Rough figures, taken from calculations and perturbed at random

Crystal, Space group, Case, Theory, Remark, Result
4H-SiC, -, Ge_Si-Mg_Si complex, approximate HSE06, -, E(0/-1) − E_VBM 0.75 eV
monoclinic HfO2, -, Mg_Hf-Sn_Hf pair, approximate HSE06, -, E(-2/-4) − E_VBM 5.12 eV
ZB GaAs, -, complex of Se substituting for As and Te in place of one As atom, approximate HSE06, the host may rearrange around Se_As–Te_As(0); at or just beyond a band edge in HSE06, transition level above valence band (+2/0) 1.63 eV
wurtzite GaN, P63mc, vacant N site, approximate HSE06, at or just beyond a band edge in HSE06, thermodynamic 0/-1 level above the valence band 3.29 eV
silicon, -, tellurium at a silicon site next to an oxygen atom at an interstitial site, approximate HSE06, -, location of ε(+2/+1) above the valence band edge 0.64 eV
bixbyite In2O3, -, F on O's site next to Mo on In's site, approximate HSE06, -, ε(+3/+2) above the valence band maximum 2.33 eV
"zircon, ZrSiO4", -, Y substituting for Zr adjacent to N substituting for O, approximate HSE06, the host may rearrange around N_O–Y_Zr(+1), +1/0 ionization level above the VBM 1.03 eV
m-ZrO2, -, Nb on Zr's site next to interstitial F, approximate HSE06, Nb_Zr–F_i(+2) can rearrange into a lower defect; Nb_Zr–F_i(+2) is lower with its parts further apart; Nb_Zr–F_i can rearrange into a lower defect; the host may rearrange around Nb_Zr–F_i(+2), transition level above valence band (+2/+1) 0.57 eV
α-Al2O3, R-3c, C occupying one Al site with one Ge atom in place of a host Al atom as its nearest neighbour, approximate HSE06, C_Al–Ge_Al(-2) has rearranged away from the named sites; the host may rearrange around C_Al–Ge_Al(-2); C_Al–Ge_Al(-3) has rearranged away from the named sites; the host may rearrange around C_Al–Ge_Al(-3), transition level above valence band (-2/-3) 6.49 eV